Surrogate-model predictions

estimated r2SCAN+rVV10 predicts that Na(110) on Bi2O3(−101) (bismite structure) (remark: this method failed a lab check: a work of adhesion's change between two substrates) has a W_sep of 0.77 J/m^2.
estimated r2SCAN+rVV10 gives Fd-3m NdPt2(100) on P4/mmm CoPt(001) a W_sep of 4.05 J/m^2.
estimated r2SCAN+rVV10 predicts that cubic ZrRh₃(111) on top of trigonal GeO₂(101̄0) (remark: this method failed a lab check: work of separation) has a W_sep of 3.51 J/m^2.
estimated r2SCAN+rVV10 predicts that tetragonal ScVO₄(101) on top of cubic ZnSe(110) has a W_sep of 0.42 J/m^2.
estimated r2SCAN+rVV10 gives P21/c Ba2TiO4(001) on I4/mmm Rb2CaH4(001) a W_sep of 0.4 J/m^2.
estimated r2SCAN+rVV10 gives tetragonal Zr₅Te₄(110) on top of cubic InTe(111) a W_sep of 0.72 J/m^2.
estimated r2SCAN+rVV10 predicts that tetragonal TiAl₃(001) on top of tetragonal CuPN₂(101) (remark: this method failed a lab check: work of separation) has a W_sep of 3.41 J/m^2.
estimated r2SCAN+rVV10 gives Fm-3m Cu(110) on Fm-3m Au(100) a W_sep of 2.89 J/m^2.
estimated r2SCAN+rVV10 predicts that tetragonal CoGa₃(111) on top of hexagonal Al₅C₃N(0001) (remark: this method failed a lab check: work of separation) has a W_sep of 1.18 J/m^2.
estimated r2SCAN+rVV10 predicts that P42/nmc ZrO2(001) on Fd-3m Ca2Ta2O7(100) has a W_sep of 1.61 J/m^2.
estimated r2SCAN+rVV10 gives Fm-3m PtSn2(110) on F-43m InSb(100) (remark: this method failed a lab check: work of separation) a W_sep of 0.78 J/m^2.
estimated r2SCAN+rVV10 predicts that I4/mmm TiAl3(001) on Fm-3m LaSe(100) has a W_sep of 1.56 J/m^2.